However they are worded, all statements below give machine-learned estimates of the named method's results, not calculations or measurements. Some random noise has been added.

The table lists the estimated HSE06 binding energy E_b (neutral pair from neutral constituents, positive means attraction) for the niobium-tungsten pair (NbSi–WSi) in zinc-blende SiGe (alloy in an ordered configuration) as about 1.48 eV.
The estimated HSE06 pairing energy (positive if bound) for neutral defects for substitutional H paired with substitutional Co in diamond cubic silicon (Fd-3m, No. 227) is 1.77 eV.
The binding energy (positive if they attract) (between neutral defects) that estimated HSE06 assigns to Mo_Si-Zr_Si in elemental silicon-I is 2.15 eV.
For the total association energy (energy released when the vacancy and all dopants come together, all species neutral) of a vacancy whose nearest neighbours include two Mg and one As in germanium, estimated HSE06 yields 4.4 eV.
Checked the estimated HSE06 attachment energy (one extra neutral interstitial joining a neutral cluster, positive if bound) for one S atom in an interstitial position held at a vacancy whose nearest neighbours include three Sn in Si-I and got 3.9 eV.
The entry for Au at an interstitial site bound to a dopant-vacancy complex of composition Se2V in diamond cubic Si (Fd-3m) records the estimated HSE06 trapping energy (energy released when the neutral cluster binds one more neutral interstitial) as about 3.9 eV.
Within the estimated HSE06 approximation, the capture energy (drop in energy on adding one neutral interstitial to the neutral cluster) for the defect in Si made by adding one Mo atom in an interstitial position to a complex of one vacancy and two Ge on adjoining lattice sites takes the value 2.64 eV.
Our estimated HSE06 estimate of the pairing energy for neutral pair from neutral constituents (positive = bound) for Bi on Si's site next to interstitial vanadium in zinc-blende SiGe (F-43m, an ordered alloy) is -0.2 eV.
Estimated HSE06 pair binding energy for neutral pair from neutral constituents (> 0 is attractive) for the Hf–Sc complex (Hf_i–Sc_i) in diamond cubic Si (Fd-3m, No. 227): 1.7 eV.
If estimated HSE06 is used for a Li–C defect pair (Li_{i}–C_{i}) in diamond cubic silicon (Fd-3m), the resulting association energy for neutral pair from neutral constituents (energy released on pairing) is 1.2 eV.
